formula & space group & theory & elastic tensor component C44 [GPa] \\
\hline
GeTlCrO4 & Imma & ML-r2SCAN+U & 44.6 \\
La8In5Y & I-4 & ML-r²SCAN & 17.9 \\
Mn4InCoGeAs & P-6m2 & ML-r²SCAN & 46.4 \\
Sr3Mg2Cu2P4 & P-3m1 & ML-r²SCAN & 44.6 \\
K2YP4Au2O & R-3m & ML-r²SCAN & 17.2 \\
MgRhZn & Pnma & ML-r²SCAN & 56.1 \\
Ga2AlFeO6 & R3 & ML-r2SCAN+U & 94.7 \\
YP & Fm-3m & ML-r2SCAN+rVV10 & 49.4 \\
GeCuAuIn & F-43m & ML-r²SCAN & 22.3 \\
La3Ce2HfI3N6 & P-1 & ML-r²SCAN & 24.7 \\
ScMg3Ir2 & Pmc21 & ML-r²SCAN & 39.0 \\
Sc5YSe6 & P-6m2 & ML-r2SCAN+rVV10 & 67.7 \\
La15Mg7Al3Zn3 & I4/mmm & ML-r²SCAN & 27.4 \\
Y7Cu2SbAu2S9 & I-42m & ML-r²SCAN & 24.2 \\
Nd3SrGa3Sn2 & P-62m & ML-r²SCAN & 46.6 \\
CaIn4Cu2Ir5 & Amm2 & ML-r²SCAN & 53.8 \\